# Neural-network predictions for possibly hypothetical materials

cubic rubidium chloride (100) covered by tetragonal indium(001); ML-r2SCAN+rVV10 with HSE06 band edges (remark: this method failed a lab check); n-SBH 2.65 eV
tetragonal tristrontium silicate (110) covered by tetragonal Gd2BiO2(001); ML-r2SCAN+rVV10 with HSE06 band edges (remark: this method failed a lab check; 4f levels left out); n-SBH 2.32 eV
cubic xenon(111) covered by cubic ScPt(111); ML-r2SCAN+rVV10 with HSE06 band edges (remark: this method failed a lab check); n-SBH 2.20 eV
Pnma MoGe2(001) on P212121 As2O5(100); ML-r2SCAN+rVV10 with HSE06 band edges (remark: this method failed a lab check); n-SBH 0.04 eV
cubic lanthanum zirconate (110) covered by hexagonal tungsten mononitride (0001); ML-r2SCAN+rVV10 with HSE06 band edges (remark: this method failed a lab check); n-SBH 1.82 eV
rhombohedral gallium fluoride (01-12) covered by tetragonal zirconium silicon selenide (001); ML-r2SCAN+rVV10 with HSE06 band edges (remark: this method failed a lab check); n-SBH 0.26 eV
tetragonal lanthanum copper oxyselenide (101) covered by hexagonal niobium nitride (10-10); ML-r2SCAN+rVV10 with HSE06 band edges (remark: this method failed a lab check); n-SBH 2.18 eV
rhombohedral CaGa2As2(11-20) covered by cubic holmium monotelluride (100); ML-r2SCAN+rVV10 with HSE06 band edges (remark: this method failed a lab check; 4f levels left out); n-SBH 0.74 eV
orthorhombic Cu3AsS4(010) covered by trigonal hafnium ditelluride (0001); ML-r2SCAN+rVV10 with HSE06 band edges (remark: this method failed a lab check); n-SBH 0.35 eV
Fm-3m Ca(110) on Cmce P(010); ML-r2SCAN+rVV10 with HSE06 band edges (remark: this method failed a lab check); n-SBH 0.18 eV
titanium dioxide (110) (P42/mnm) covered by trigonal zirconium ditelluride (0001); ML-r2SCAN+rVV10 with HSE06 band edges (remark: this method failed a lab check); n-SBH 0.70 eV
Im-3m Ra(110) on P63mc InN(0001)A; ML-r2SCAN+rVV10 with HSE06 band edges (remark: this method failed a lab check); n-SBH -0.67 eV
rhombohedral barium hexafluorostannate (11-20) covered by trigonal discandium carbide (0001); ML-r2SCAN+rVV10 with HSE06 band edges (remark: this method failed a lab check); n-SBH 0.45 eV
P-6m2 MoP(10-10) on Fm-3m LiI(100); ML-r2SCAN+rVV10 with HSE06 band edges (remark: this method failed a lab check); n-SBH 3.79 eV
cubic tin telluride (100) covered by hexagonal molybdenum mononitride (10-10); ML-r2SCAN+rVV10 with HSE06 band edges (remark: this method failed a lab check); n-SBH 0.28 eV
rhombohedral indium monoselenide (0001) covered by hexagonal Ta2GaC(0001); ML-r2SCAN+rVV10 with HSE06 band edges (remark: this method failed a lab check); n-SBH 0.64 eV
tetragonal cadmium tin arsenide (110) covered by tantalum nitride (11-20) (P-62m); ML-r2SCAN+rVV10 with HSE06 band edges (remark: this method failed a lab check); n-SBH -0.23 eV
I4/mcm Zr2Ni(101) on Pbcn Rh2S3(100), fit 2; ML-r2SCAN+rVV10 with HSE06 band edges (remark: this method failed a lab check); n-SBH 0.39 eV
tetragonal silver zinc tin sulfide (001) covered by orthorhombic zirconium disilicide (001); ML-r2SCAN+rVV10 with HSE06 band edges (remark: this method failed a lab check); n-SBH 0.40 eV
gallium tribromide (01-12) (R-3c) covered by cubic platinum(110); ML-r2SCAN+rVV10 with HSE06 band edges (remark: this method failed a lab check); n-SBH 0.47 eV
tetragonal thorium oxyselenide (001) covered by orthorhombic LaRh(010); ML-r2SCAN+rVV10 with HSE06 band edges (remark: this method failed a lab check); n-SBH -0.32 eV
orthorhombic calcium chloride (010) covered by hexagonal nickel antimonide (10-10); ML-r2SCAN+rVV10 with HSE06 band edges (remark: this method failed a lab check); n-SBH 3.55 eV
orthorhombic lead zirconate (001) covered by cubic Co2MnAl(100); ML-r2SCAN+rVV10 with HSE06 band edges (remark: this method failed a lab check); n-SBH 0.94 eV
cubic rubidium calcium fluoride (100) covered by trigonal silver subfluoride (10-10); ML-r2SCAN+rVV10 with HSE06 band edges (remark: this method failed a lab check); n-SBH 4.04 eV
cubic calcium sulfide (100) covered by tetragonal Ti5Te4(110); ML-r2SCAN+rVV10 with HSE06 band edges (remark: this method failed a lab check); n-SBH 0.94 eV
Fm-3m Pt(100) on P42/mnm GeO2(110); ML-r2SCAN+rVV10 with HSE06 band edges (remark: this method failed a lab check); n-SBH 0.69 eV
P6222 NbGe2(10-10) on P-3m1 CaMg2Bi2(0001); ML-r2SCAN+rVV10 with HSE06 band edges (remark: this method failed a lab check); n-SBH 0.70 eV
tetragonal potassium tetrachloropalladate(II) (001) covered by titanium disilicide (021) (Cmcm); ML-r2SCAN+rVV10 with HSE06 band edges (remark: this method failed a lab check); n-SBH 1.80 eV
orthorhombic calcium orthostannate (010) covered by tetragonal dicobalt boride (101); ML-r2SCAN+rVV10 with HSE06 band edges (remark: this method failed a lab check); n-SBH 1.33 eV
cubic HfPdSn(110) covered by hexagonal lutetium(10-11); ML-r2SCAN+rVV10 with HSE06 band edges (remark: this method failed a lab check); n-SBH 0.21 eV
tetragonal Zr3GeO8(001) covered by hexagonal tantalum disilicide (0001); ML-r2SCAN+rVV10 with HSE06 band edges (remark: this method failed a lab check); n-SBH 1.41 eV
P6422 TaSi2(0001) on Pm-3m BaZrO3(100), fit 2; ML-r2SCAN+rVV10 with HSE06 band edges (remark: this method failed a lab check); n-SBH 1.17 eV